Machine-learning estimates, not calculations

Task: estimate the surrogate HSE06 result for the Te-vacancy pair (Te$_{\mathrm{Si}}$–V$_{\mathrm{Si}}$) in zinc-blende silicon carbide (remark: shallow levels aren't counted).
Answer: (+/0) defect level above the top of the valence band 1.65 eV

Q: What does ML-estimated HSE06 give for Ga on Ge's site next to Ga on Ge's site in rutile GeO2 (space group P42/mnm) (remark: shallow levels aren't counted)?
A: The (0/-) defect level above the top of the valence band is 0.66 eV.

Task: estimate the surrogate HSE06 result for I on O's site next to Re on Si's site in HfSiO4 (space group I41/amd) (remark: shallow levels aren't counted).
Answer: (0/-) defect level above the top of the valence band 5.7 eV

Task: estimate the estimated HSE06 result for the Ag-Nb pair (Ag$_{\mathrm{Zn}}$–Nb$_{\mathrm{Zn}}$) in zinc-blende ZnTe (remark: shallow levels aren't counted).
Answer: (0/-) defect level above the top of the valence band 1.56 eV

Task: estimate the estimated HSE06 result for the Ba-vacancy pair (Ba$_{\mathrm{Al}}$–V$_{\mathrm{Al}}$) in sapphire (alumina) (remark: shallow levels aren't counted).
Answer: (3-/4-) defect level above the top of the valence band 3.18 eV

Q: What does surrogate HSE06 give for the Ni-Be pair (Ni$_{\mathrm{Zn}}$–Be$_{\mathrm{i}}$) in wurtzite zinc oxide (remark: shallow levels aren't counted)?
A: The (+/0) defect level above the top of the valence band is 2.42 eV.

Task: estimate the ML-predicted HSE06 result for Ga on As's site next to Mg on Ga's site in zinc-blende GaAs (space group F-43m) (remark: shallow levels aren't counted).
Answer: (-/2-) defect level above the top of the valence band 1.11 eV

Q: What does estimated HSE06 give for the Li-vacancy pair (Li$_{\mathrm{Hf}}$–V$_{\mathrm{O}}$) in monoclinic hafnium oxide (space group P2$_1$/c, #14) (remark: shallow levels aren't counted)?
A: The (2-/3-) defect level above the top of the valence band is 5.26 eV.